{"compound": "BaSrTaBiO₆(001) slab", "space_group": "I4̄m2, #119", "system": "from the bulk band edges", "method": "ML-r2SCAN+U", "electron affinity [eV]": 0.95}
{"compound": "BaY2O4", "space_group": "Fd-3m", "system": "(310) surface, from the bulk band edges", "method": "ML-r2SCAN+U", "electron affinity [eV]": 0.38}
{"compound": "Cs₂MnCl₆(110) slab", "space_group": "Fm3̄m, #225", "system": "from the bulk band edges", "method": "ML-DFT-HSE06", "electron affinity [eV]": 5.72}
{"compound": "NiTe₂O₅(001) slab", "space_group": "Pbcn, #60", "system": "from the bulk band edges", "method": "ML-DFT-HSE06", "electron affinity [eV]": 2.15}
{"compound": "C₁₄H₁₂N₂O₂(101) slab", "space_group": "Pc, #7", "system": "from the bulk band edges", "method": "ML-DFT-HSE06", "electron affinity [eV]": 3.05}
{"compound": "BiYO₃(010) slab", "space_group": "Imma, #74", "system": "from the bulk band edges", "method": "ML-DFT-r2SCAN", "electron affinity [eV]": 2.04}
{"compound": "LiMg₂GaSe₄(102) slab", "space_group": "I4̄2m, #121", "system": "from the bulk band edges", "method": "ML-DFT-HSE06", "electron affinity [eV]": 3.34}
{"compound": "ZnAsO₃(010) slab", "space_group": "P1̄, #2", "system": "from the bulk band edges", "method": "ML-DFT-HSE06", "electron affinity [eV]": 3.05}
{"compound": "Sr2PdF8", "space_group": "C2/m", "system": "(100) surface, from the bulk band edges", "method": "ML-DFT-HSE06", "electron affinity [eV]": 5.79}
{"compound": "Ca₂Ta₂O₇(021) slab", "space_group": "C2/m, #12", "system": "from the bulk band edges", "method": "ML-DFT-r2SCAN", "electron affinity [eV]": 2.57}
{"compound": "Sr3O2(PO4)", "space_group": "Cmc21", "system": "(221) surface, from the bulk band edges", "method": "ML-DFT-HSE06", "electron affinity [eV]": 3.02}
{"compound": "ordered AgNaTe₀.₅Se₁.₅(001) slab", "space_group": "C2, #5", "system": "from the bulk band edges", "method": "ML-r2SCAN+rVV10", "electron affinity [eV]": 3.70}
{"compound": "Cr2SeSO8F2", "space_group": "I4mm", "system": "(110) surface, from the bulk band edges", "method": "ML-DFT-HSE06", "electron affinity [eV]": 6.00}
{"compound": "Y3InO6", "space_group": "Ia-3", "system": "(111) surface, from the bulk band edges", "method": "ML-DFT-r2SCAN", "electron affinity [eV]": 3.10}
{"compound": "KGdSe₂(101̄1) slab", "space_group": "R3̄m, #166", "system": "from the bulk band edges", "method": "ML-DFT-HSE06", "electron affinity [eV]": 2.23}
{"compound": "Sr₂Ti₅N₈(001) slab", "space_group": "Pmn2₁, #31", "system": "from the bulk band edges", "method": "ML-DFT-HSE06", "electron affinity [eV]": 1.91}
{"compound": "BaEr2S4", "space_group": "Pnma", "system": "(001) surface, from the bulk band edges", "method": "ML-DFT-HSE06", "remark": "4f levels left out", "electron affinity [eV]": 3.52}
{"compound": "Ca₂MnTiO₅(001) slab", "space_group": "Pnma, #62", "system": "from the bulk band edges", "method": "ML-DFT-HSE06", "electron affinity [eV]": 2.21}
{"compound": "Zn₂OTe(101) slab", "space_group": "I4̄2d, #122", "system": "from the bulk band edges", "method": "ML-DFT-r2SCAN", "electron affinity [eV]": 4.57}
{"compound": "BaSrMgWO₆(100) slab", "space_group": "F4̄3m, #216", "system": "from the bulk band edges", "method": "ML-DFT-HSE06", "electron affinity [eV]": 1.19}
{"compound": "PbI₂(101̄1) slab", "space_group": "P3̄m1, #164", "system": "from the bulk band edges", "method": "ML-r2SCAN+rVV10", "electron affinity [eV]": 3.85}
{"compound": "Sr2CoGaO3Se", "space_group": "P4/nmm", "system": "(001) surface, from the bulk band edges", "method": "ML-DFT-r2SCAN", "electron affinity [eV]": 1.85}
{"compound": "Ca₃Cu₂Fe₂O₅S₂(001) slab", "space_group": "I4/mmm, #139", "system": "from the bulk band edges", "method": "ML-DFT-r2SCAN", "electron affinity [eV]": 4.11}
{"compound": "CaZnPo₂(100) slab", "space_group": "P2₁, #4", "system": "from the bulk band edges", "method": "ML-r2SCAN+rVV10", "electron affinity [eV]": 3.83}
{"compound": "LaAgSe₂O₈(001) slab", "space_group": "C2/m, #12", "system": "from the bulk band edges", "method": "ML-DFT-HSE06", "electron affinity [eV]": 2.75}
{"compound": "HgGaPS(112̄0) slab", "space_group": "R3m, #160", "system": "from the bulk band edges", "method": "ML-DFT-HSE06", "electron affinity [eV]": 4.47}
{"compound": "Mg₂Si₃O₈(210) slab", "space_group": "P4₃32, #212", "system": "from the bulk band edges", "method": "ML-DFT-HSE06", "electron affinity [eV]": 1.27}
{"compound": "Ga₂MoO₆(010) slab", "space_group": "Cmce, #64", "system": "from the bulk band edges", "method": "ML-DFT-r2SCAN", "electron affinity [eV]": 6.48}
{"compound": "Ni₄As₃P₃N₁₂O(100) slab", "space_group": "I4̄3m, #217", "system": "from the bulk band edges", "method": "ML-DFT-r2SCAN", "electron affinity [eV]": 4.25}
{"compound": "Ag2SnSiS4", "space_group": "Pmn21", "system": "(010) surface, from the bulk band edges", "method": "ML-DFT-r2SCAN", "electron affinity [eV]": 3.69}
{"compound": "CdTiO₃(001) slab", "space_group": "Cmcm, #63", "system": "from the bulk band edges", "method": "ML-DFT-r2SCAN", "electron affinity [eV]": 3.97}
{"compound": "ordered Sn₀.₇₅Ge₀.₂₅S(112̄0) slab", "space_group": "R3m, #160", "system": "from the bulk band edges", "method": "ML-DFT-HSE06", "electron affinity [eV]": 3.71}